Estimated by a model fitted to DFT

formula	case	method	result
GaAs	Ga-site Ba with an adjacent Ga vacancy in the -4 charge state, zinc-blende	estimated HSE06	rate-limiting migration barrier 2.46 eV
3C-SiC	In_Si bound to a nearest-neighbour Si vacancy [-1]	ML-HSE06	kinetic barrier to long-range diffusion 5.08 eV
TiO2	Zn_Ti–V_Ti complex with charge -6, anatase	ML-estimated r2SCAN	migration energy 2.06 eV
Y2O3	Cl interstitial [-1], bixbyite	surrogate r2SCAN	long-range migration barrier 1.56 eV